All results below come from a machine-learned surrogate that estimates what the named method would give; none is a calculation or measurement. Some random noise has been added.

Question: For Ag(111) bonded to SrO(001) (rock salt type) with 1.4e15 atoms/cm² of O in between (remark: not checked against measurements), what is the relaxed separation energy per unit area in ML-predicted r2SCAN? Answer: 1.1 J/m².
Turning to Mg at a site normally held by Si placed at the a-Nb$_{2}$O$_{5}$-on-Si(001) interface (remark: an idealized interface; a learned potential made the glass), the ML-predicted r2SCAN segregation energy (negative when the best interface site is more stable than a site inside the semiconductor) amounts to about -2.4 eV.
Density functional theory with ML-predicted HSE06 puts the attachment energy (one extra neutral interstitial joining a neutral cluster, positive if bound) for an extra N atom between lattice sites added to the vacancy-dopant cluster Se3V in diamond cubic elemental silicon at 1.88 eV.
With exchange and correlation described by ML-predicted r²SCAN+rVV10, the separation energy per unit area (after relaxation, impurity kept on the side that minimizes the energy) for the Ag(111)-on-SiO$_{2}$(111) (α-cristobalite structure) interface carrying H at a coverage of 1/3 ML (remark: this method failed a lab check: a work of adhesion's change between two substrates) is 0.59 J/m².
Going by ML-predicted HSE06, the pairing energy for neutral pair from neutral constituents (positive = bound) for the complex formed by As at the O position and a native O interstitial in cubic yttrium sesquioxide (Ia-3, #206) should be about 2.1 eV.
ML-predicted r²SCAN+rVV10 predicts the separation energy per unit area (after relaxation, impurity kept on the side that minimizes the energy) for the interface between Cu$_{3}$Au(111) and TiO$_{2}$(110) (rutile structure) containing 0.19 ML of C (remark: this method failed a lab check: a work of adhesion's change between two substrates) to be 1.1 J/m².
The ML-predicted HSE06 functional places the binding energy Eb for neutral defects (positive if bound) for W on Si's site next to interstitial Zr in zinc-blende SiGe (F-43m, an ordered alloy) at 2.3 eV.
Modelling substitutional Ga at the plane of contact between Mo$_{3}$Ge and Si(110) (remark: an idealized interface) with ML-predicted r2SCAN, one finds that the segregation energy (dopant energy at the best interface site minus that inside the semiconductor) is -0.9 eV.
Q: What is the ML-predicted r2SCAN best-site segregation energy (interface minus semiconductor interior) for one vanadium atom in an interstitial position at the buried interface of TiAl$_{2}$-covered Si(001) (remark: an idealized interface)? A: -1.9 eV.
For the complex formed by bromine substituting for oxygen and phosphorus substituting for aluminum (Br_O–P_Al) in corundum (aluminum oxide), the Eb for neutral pair from neutral constituents (isolated defects minus complex) at the ML-predicted HSE06 level of theory is 0.51 eV.
The entry for the S_C–Sn_Si pair in 3C-SiC records the ML-predicted HSE06 E_b for neutral pair from neutral constituents (energy released on pairing) as 1.16 eV.
For Pt(111) on O-terminated PtCoO$_{2}$(0001) (delafossite type) with an amount of S equivalent to 0.71 ML trapped beneath the film (remark: not checked against measurements), we find the ML-predicted r2SCAN impurity-modified work of separation to be 0.1 J/m².
We report the ML-predicted HSE06 binding energy Eb for neutral defects (isolated defects minus complex) for a cobalt interstitial defect adjacent to substitutional sulfur in Ge as 1.27 eV.
According to ML-predicted HSE06, the binding energy Eb (neutral pair from neutral constituents, isolated defects minus complex) for a complex of a P-for-Ge substitution and a Nb-for-Ge substitution in zinc-blende SiGe (F-43m, an ordered alloy) equals 0.4 eV.
The work of separation for the Sn(100)/KCl(001) (rock salt type) interface after the addition of a sheet density of 7.7e14 Zr atoms per cm² (remark: this method failed a lab check: a work of adhesion's change between two substrates), according to ML-predicted r²SCAN+rVV10, is about 0.5 J/m².
